Neural-network predictions for real and hypothetical materials (not first-principles results):

[ML-RPBE] HfZnGe2(112) [#129]: adsorption energy of O by RPBE = -0.8 eV
[an ML model of the study of adsorption in HSE06 (starting from r²SCAN's structures)] ZrRh5W7(001) [#44]: adsorption energy of H by HSE06 = -1.0 eV